# Surrogate-model predictions for possibly hypothetical materials (not first-principles results)

Within ML-hybrid DFT (HSE06), YBiO3(12-32) (R-3) (from the bulk band edges) is found to have an IP of 5.49 eV. Within ML-DFT (r2SCAN), a dilute Fe impurity in Hf (P6_3/mmc) is found to have a solution energy E_sol (elemental solute reference) of 1.12 eV. Be5Ag10PdAu8(31-2) (C2/m) was studied in ML-DFT (r2SCAN), where its DFT-r2SCAN CH3 adsorption energy equals 0.45 eV. Rb3Sc2V5O17 (P31m) was studied in ML-DFT (r2SCAN), where its static relative permittivity equals 11.5. Sr3Ca3SiGeO10 (P6_3mc) was studied in ML-DFT (r2SCAN), where its r2SCAN electronic dielectric constant equals 3.21. Within ML-r²SCAN with HSE06 band edges, a NiP3 contact to Si(001) (remark: this method failed a lab check) is found to have an n-type Schottky barrier height of 0.28 eV. Within ML-DFT (r2SCAN), Si0.59Sc0.21La0.2Ox glass (remark: a learned potential made the glass) is found to have an energy of formation per atom of -3.25 eV per atom. the interface of PbTiO3 with KNbO3 on a (001) PrScO3 substrate was studied in an ML model of a dielectric-dependent hybrid with spin–orbit coupling (remark: this method failed a lab check), where its band offset VBM(PbTiO3) − VBM(KNbO3) equals 0.88 eV. monolayer WSe2 on VS2 was studied in ML-r²SCAN+rVV10, where its unrelaxed work of separation W_sep equals 0.35 J/m2. Ni on Ga's site in AgGaSiS4 (I-4) was studied in ML-hybrid DFT (HSE06) (remark: further charges may be stable), where its (0/1-) defect level above the top of the valence band equals 0.75 eV. Within ML-DFT (r2SCAN), crystalline WMgN2/a-HfSiO4 (remark: a learned potential made the glass; this method failed a lab check) is found to have an eWF of 4.16 eV. Within ML-r²SCAN+rVV10, I41/a BaWO4(001) on I4/mcm Ir3Si(110) (remark: this method failed a lab check) is found to have an interface separation energy of 1.41 J/m2. Within ML-DFT (r2SCAN), Al-Hf-La-O-N glass (cation ratio Al:Hf:La = 46:32:22, N/(N+O) = 0.46) (remark: a learned potential made the glass) is found to have an ε(0) of 18.0. Within ML-DFT (r2SCAN), an YS contact to InAlAs2(001) is found to have an energy per unit interface area of 0.14 J/m2. (Ga,Ho)Ox-inserted amorphous SiO2/HfO2 (inserted cations: 75% Ga, 25% Ho) was studied in ML-DFT (r2SCAN) (remark: a learned potential made the glass; this method failed a lab check; the HfO2 is largely crystalline), where its shift in threshold voltage equals -0.020 V. Silicon at the arsenic position in FeAs4 (C222_1) was studied in ML-r²SCAN with HSE06 band edges (remark: further charges may be stable), where its (1+/0) defect level above the top of the valence band equals 0.33 eV. Within ML-r²SCAN+rVV10, the Sr2LaO3Br bilayer (remark: this method failed a lab check) is found to have a separation work of 0.360 J/m2. NaTa0.25Sb0.75O3/CaZrO3 on PbGeO3(001) was studied in an ML model of a dielectric-dependent hybrid with spin–orbit coupling (remark: this method failed a lab check), where its band offset CBM(CaZrO3) − CBM(NaTa0.25Sb0.75O3) equals 2.04 eV. Within ML-DFT (r2SCAN), Ca2MgIn3Sn4 (P-4m2) is found to have a shear modulus G of 7.8 GPa. Interstitial H in CuGaOS (P21/c) was studied in an ML model of the study of a defect (r²SCAN, against HSE06's band edges) (remark: further charges may be stable), where its formation energy of the defect with the Fermi level at mid-gap, under growth conditions that favour it equals 1.41 eV. Within ML-r²SCAN and HSE06, Na4MgAlP3 (Pmmn) is found to have a static relative permittivity of 12.4. Within ML-r²SCAN+rVV10, 1L PdSe2 contacted by Sb(0001) is found to have an unrelaxed work of separation W_sep of 0.32 J/m2. The (01-12) surface of Cu3Cd2Ga (R-3m) was studied in an ML model of the study of adsorption in HSE06 (starting from r²SCAN+rVV10's structures), where its O adsorption energy (HSE06) equals 0.96 eV. Na2Li2CaMg2P6O20 (P-1) was studied in ML-DFT (r2SCAN) (remark: without LO-TO splitting), where its ω_max(Γ) equals 1241 cm^-1.